{"compound": "K3YO3", "space_group": "P213", "method": "ML-DFT (r2SCAN)", "average energy of the polar longitudinal-optic modes [meV]": 44}